compound, functional, remark, result
non-crystalline antimony-selenium (41 at.% Sb and 59 at.% Se), ML-HSE06, a learned potential made the glass, predicted Eg excluding tail states 1.76 eV
"non-crystalline germanium-silicon-selenium (6 at.% Ge, 27 at.% Si and 67 at.% Se)", ML-HSE06, a learned potential made the glass, predicted Eg excluding tail states 2.78 eV
non-crystalline Si₂₃Al₉.₆La₂.₈O₆₄.₆, ML-HSE06, a learned potential made the glass, predicted electronic gap counting tail states 5.70 eV
amorphous Si64Y21Sc15 oxide, ML-r2SCAN, a learned potential made the glass, predicted electronic gap counting tail states 4.57 eV